Machine-learning estimates, not calculations

* hexagonal YCu5(10-10) on top of tetragonal AgYTe2(100): surrogate r²SCAN+rVV10 (remark: this method failed a lab check: work of separation) separation work 1.55 J m-2
* monoclinic Ta6S(10-1) on top of cubic TmAu(110): surrogate r²SCAN+rVV10 separation work 2.69 J m-2
* monoclinic ZnV2O6(201) on top of rhombohedral BaGeF6(01-12): surrogate r²SCAN+rVV10 separation work 0.66 J m-2
* hexagonal AuSn(0001) on top of hexagonal ZnS(0001)A [4H polytype]: surrogate r²SCAN+rVV10 (remark: this method failed a lab check: work of separation) separation work 1.33 J m-2
* Cu(001) on top of Ti-ended Ti2AlC(0001): surrogate r²SCAN+rVV10 (remark: this method has passed no lab check, and failed one on pairs that react) ideal work of separation (W_sep) 4.39 J m-2
* P42/mnm TiO2(100) on P63mc BeO(11-20): surrogate r²SCAN+rVV10 separation work 0.66 J m-2
* face-centered cubic Pb(100) on top of cubic Nb3Al2C(100): surrogate r²SCAN+rVV10 separation work 2.06 J m-2
* Pnma SrZrO3(001) on R-3 Ba2BiSbO6(11-20): surrogate r²SCAN+rVV10 separation work 2.28 J m-2
* cubic InP(110) on top of rhombohedral CdCN2(01-12): surrogate r²SCAN+rVV10 separation work 0.47 J m-2
* body-centered cubic Nb(100) on top of orthorhombic Pb3O4(100): surrogate r²SCAN+rVV10 (remark: this method failed a lab check: work of separation) separation work 3.97 J m-2
* cubic InP(110) on top of orthorhombic Sr3GeO(100): surrogate r²SCAN+rVV10 separation work 1.22 J m-2
* cubic BaSe(100) on top of tetragonal HgCdTe2(100) [zincblende (110)]: surrogate r²SCAN+rVV10 separation work 0.33 J m-2
* body-centered cubic Nb(110) on top of hexagonal CdS(0001)B: surrogate r²SCAN+rVV10 (remark: this method failed a lab check: work of separation) separation work 3.04 J m-2
* monoclinic Ga2O3(100) on top of orthorhombic Rb2P3(111): surrogate r²SCAN+rVV10 separation work 0.67 J m-2
* monoclinic Ni3Sn4(001) on top of tetragonal AgGaS2(101): surrogate r²SCAN+rVV10 (remark: this method failed a lab check: work of separation) separation work 1.08 J m-2
* tetragonal Zr2Si(001) on top of face-centered cubic Rh(100): surrogate r²SCAN+rVV10 separation work 5.42 J m-2
* tetragonal TeO2(101) on top of cubic InSb(100): surrogate r²SCAN+rVV10 separation work 0.61 J m-2
* Pnma Nb2C(100) on I41md TaAs(103): surrogate r²SCAN+rVV10 separation work 2.89 J m-2
* Sr(111) on top of diamond-type C(001): surrogate r²SCAN+rVV10 (remark: this method failed its lab check) ideal work of separation (W_sep) 1.99 J m-2
* Cu3Au-type NbIr3(100) on top of rhombohedral As(0001): surrogate r²SCAN+rVV10 separation work 2.89 J m-2
* P4mm BaTiO3(100) on P-3m1 La2O2S(01-11): surrogate r²SCAN+rVV10 separation work 1.51 J m-2
* bct In(001) on top of tetragonal TaRu(111): surrogate r²SCAN+rVV10 separation work 3.28 J m-2
* orthorhombic PtGe(001) on top of hexagonal Ru(10-10): surrogate r²SCAN+rVV10 separation work 3.5 J m-2
* A15 Nb3Te(100) on top of monoclinic TaSb2(10-1): surrogate r²SCAN+rVV10 separation work 2.28 J m-2